Within ML-r2SCAN, Y5Rh2Zn (I4/mcm) is found to have a ħω_p of 2.3 eV. Within ML-r2SCAN, SrCa6Mg (Amm2, #38) is found to have a ħω_p of 3.0 eV. Within ML-r2SCAN, TiCu8Sb2 (Immm, #71) is found to have a ħω_p of 3.3 eV. Within ML-r2SCAN+rVV10, LaY5Te6 (C2/m) is found to have a ħω_p of 4.8 eV. RhCuIn2 (P4/mmm, #123) was studied in ML-r2SCAN, where its ħω_p equals 6.2 eV. LaY2Fe4Co3 (P-3m1) was studied in ML-r2SCAN, where its ħω_p equals 2.5 eV. Within ML-r2SCAN, Ca2Cu3SiGa4 (P-4m2, #115) is found to have a ħω_p of 5.6 eV. Within ML-r2SCAN, Sm2Co2Si2B (C2/m, #12) is found to have a ħω_p of 2.8 eV.